ML-r2SCAN+rVV10 with HSE06 band edges gives the TaSb2 (001)/AlN (0001)A interface, coincidence cell 3 (remark: this method failed a lab check) an electron barrier of 2.6 eV.

ML-r2SCAN+rVV10 with HSE06 band edges predicts that the LaPd3 (111)/Lu2SiO5 (11-1) interface (remark: this method failed a lab check) has an electron barrier of 2.2 eV.

ML-r2SCAN+rVV10 with HSE06 band edges gives the α-W (110)/BaSiO3 (001) interface (remark: this method failed a lab check) an electron barrier of 1.6 eV.

ML-r2SCAN+rVV10 with HSE06 band edges gives Cmc21 MoP2(010) on Pnma SrZnO2(101) (remark: this method failed a lab check) an electron barrier of 2.1 eV.

ML-r2SCAN+rVV10 with HSE06 band edges predicts that the Cr (110)/SrCaSi (001) interface (remark: this method failed a lab check) has an electron barrier of 0.4 eV.

ML-r2SCAN+rVV10 with HSE06 band edges predicts that Fm-3m Ag(110) on Cmcm BaPdS2(110) (remark: this method failed a lab check) has an electron barrier of 0.0 eV.

ML-r2SCAN+rVV10 with HSE06 band edges predicts that the CoGa3 (001)/La2O2Se (0001) interface (remark: this method failed a lab check) has an electron barrier of 1.3 eV.

ML-r2SCAN+rVV10 with HSE06 band edges predicts that the NiSi2 (110)/AlO2H (100) interface (remark: this method failed a lab check) has an electron barrier of 4.2 eV.

ML-r2SCAN+rVV10 with HSE06 band edges predicts that the CoSi (110)/rhombohedral SnTe (11-20) interface (remark: this method failed a lab check) has an electron barrier of 0.5 eV.

ML-r2SCAN+rVV10 with HSE06 band edges gives the TbAs (100)/La2O2Te (101) interface (remark: this method failed a lab check; 4f levels left out) an electron barrier of 1.9 eV.

ML-r2SCAN+rVV10 with HSE06 band edges gives the Ti3InN (110)/InGaAs2 (112) [zincblende (110)] interface (remark: this method failed a lab check) an electron barrier of 0.1 eV.

ML-r2SCAN+rVV10 with HSE06 band edges gives the TiAl (110)/MoSe2 (0001) interface (remark: this method failed a lab check) an electron barrier of 0.5 eV.

ML-r2SCAN+rVV10 with HSE06 band edges predicts that the Cu (110)/rhombohedral InSe (0001) interface (remark: this method failed a lab check) has an electron barrier of -0.1 eV.

ML-r2SCAN+rVV10 with HSE06 band edges predicts that the TaSi2 (0001)/LaVO4 (001) interface (remark: this method failed a lab check) has an electron barrier of 0.8 eV.

ML-r2SCAN+rVV10 with HSE06 band edges predicts that the Ag (111)/AlN (11-20) interface (remark: this method failed a lab check) has an electron barrier of 2.9 eV.

ML-r2SCAN+rVV10 with HSE06 band edges predicts that Pm-3m LaPd3(110) on P63/m AcCl3(10-10) (remark: this method failed a lab check) has an electron barrier of 1.9 eV.

ML-r2SCAN+rVV10 with HSE06 band edges predicts that Pm-3m TmIn3(110) on Fm-3m RbI(100) (remark: this method failed a lab check; 4f levels left out) has an electron barrier of 0.9 eV.

ML-r2SCAN+rVV10 with HSE06 band edges predicts that the Ta4AlC3 (0001)/KLuS2 (10-14) interface (remark: this method failed a lab check) has an electron barrier of 0.4 eV.

ML-r2SCAN+rVV10 with HSE06 band edges predicts that Pnma HfSi(210) on F-43m DyNiSb(100) (remark: this method failed a lab check; 4f levels left out) has an electron barrier of 0.2 eV.

ML-r2SCAN+rVV10 with HSE06 band edges predicts that the Pt (100)/InF3 (0001) interface (remark: this method failed a lab check) has an electron barrier of 1.9 eV.

ML-r2SCAN+rVV10 with HSE06 band edges gives the CuAu3 (111)/SrP (10-10) interface (remark: this method failed a lab check) an electron barrier of 0.5 eV.

ML-r2SCAN+rVV10 with HSE06 band edges predicts that the ZrRh3 (100)/ZnAs (001) interface (remark: this method failed a lab check) has an electron barrier of 0.7 eV.

ML-r2SCAN+rVV10 with HSE06 band edges predicts that the Ti5Se4 (110)/BaCu2Se2 (100) interface (remark: this method failed a lab check) has an electron barrier of 0.8 eV.

ML-r2SCAN+rVV10 with HSE06 band edges gives Pm-3m YPt3(111) on Pnna GeAsSe(001), fit 2 (remark: this method failed a lab check) an electron barrier of 1.0 eV.

ML-r2SCAN+rVV10 with HSE06 band edges predicts that the Nb (110)/HgF2 (100) interface (remark: this method failed a lab check) has an electron barrier of -0.1 eV.

ML-r2SCAN+rVV10 with HSE06 band edges gives the Pt (100)/Ba2ZnAs2 (010) interface (remark: this method failed a lab check) an electron barrier of 0.3 eV.

ML-r2SCAN+rVV10 with HSE06 band edges gives the HoHg (111)/BiCuS2 (001) interface (remark: this method failed a lab check; 4f levels left out) an electron barrier of 0.1 eV.

ML-r2SCAN+rVV10 with HSE06 band edges predicts that the Cu2SnTe3 (010)/Ba2ZnAs2 (010) interface (remark: this method failed a lab check) has an electron barrier of 0.8 eV.

ML-r2SCAN+rVV10 with HSE06 band edges gives the Ni3Sn4 (100)/Ca4As2O (101) interface (remark: this method failed a lab check) an electron barrier of 0.9 eV.

ML-r2SCAN+rVV10 with HSE06 band edges predicts that Fd-3m SrPd2(111) on P21/c Ba2Bi2O5(100) (remark: this method failed a lab check) has an electron barrier of 0.3 eV.

ML-r2SCAN+rVV10 with HSE06 band edges predicts that P21/m Ir4Si5(001) on F-43m AlSb(110) (remark: this method failed a lab check) has an electron barrier of 1.1 eV.

ML-r2SCAN+rVV10 with HSE06 band edges gives Pm-3m TmAu(110) on R-3c CaCO3(10-14) (remark: this method failed a lab check; 4f levels left out) an electron barrier of 2.1 eV.